Provenance: each value below was estimated by a machine-learned model emulating the named method, and none was calculated or measured. Some random noise has been added.

The relaxed work of separation for In(101)/B-ended MgB2(0001) (aluminium diboride structure) with Al at a coverage of 1/4 ML between film and substrate (remark: this method has passed no lab check, and failed one on pairs that react), according to surrogate r2SCAN+rVV10, is 1.64 J/m2.
Surrogate r2SCAN+rVV10 | Ta(110) bonded to β-YF3-type YF3(111) with H impurities at 1.2e15 cm⁻² in between (remark: this method failed a lab check: a work of adhesion's change between two substrates) | relaxed separation work (lower of the values for leaving the impurity on the film or on the substrate) | about 0.5 J/m²
In this work, the relaxed work of separation (impurity left on the energetically preferred surface) for Ru(0001) on fluorite-type CaF2(111) with an amount of Al equivalent to 0.92 ML where the two meet (remark: this method failed a lab check: a work of adhesion's change between two substrates) at the surrogate r2SCAN+rVV10 level is 0.64 J/m².
For reference, the surrogate r2SCAN+rVV10 relaxed separation work for the Sb(0001)/LaOBr(001) (matlockite structure) interface after the addition of a sheet density of 7.3e14 O atoms per cm² (remark: this method failed a lab check: a work of adhesion's change between two substrates) is about 0.1 J/m².
The surrogate r2SCAN prediction for the film-substrate work of separation (including relaxation, with the impurity remaining on the surface where it is more stable) of W(110)/PtCoO2(11-20) (delafossite structure) with B at an areal density of 6.9 nm^-2 between film and substrate (remark: not checked against measurements) is 3.2 J/m².
We consider the Ag(111)/rutile-type IrO2(100) stack with a sheet density of 1.4e15 N atoms per cm² between the layers (remark: not checked against measurements), for which the surrogate r2SCAN relaxed film-substrate work of separation is 0.1 J/m².
Checked the surrogate r2SCAN relaxed work of adhesion for a film of Cu(001) on Pd2Si(11-21) (Fe2P structure) with H at 13.2 atoms per nm² at the interface (remark: not checked against measurements) and got about 1.4 J/m².
